* P63mc GaN(0001)A on Pmc21 ScAlN2(100) [wurtzite (11-20)]: ML-r2SCAN+rVV10 with HSE06 band edges Ev(GaN) - Ev(ScAlN2) 0.12 eV
* rhombohedral Cs3Li3MgIBr7 (No. 146): ML-r2SCAN+rVV10 me* 0.38 m0
* TiCo2Ga/Ge(001) Schottky contact: ML-r²SCAN interfacial energy per unit area (γ_int) 1.19 J m⁻²
* hexagonal Zr (zirconium) (No. 194), single phosphorus impurity atom: ML-r²SCAN solution energy referenced to the solute's elemental chemical potential -1.48 eV